Surrogate-model predictions

We ran surrogate HSE on the Si-Mn pair (Si(C)–Mn(i)) in 4H-silicon carbide (P6_3mc) (remark: shallow levels aren't counted) and found that its transition level above valence band (+2/+1) is 1.31 eV.
When the Li-Cu pair (Li(Hf)–Cu(i)) in monoclinic hafnium oxide is calculated with ML-HSE (remark: shallow levels aren't counted), the transition level above valence band (-2/-4) is 5.67 eV.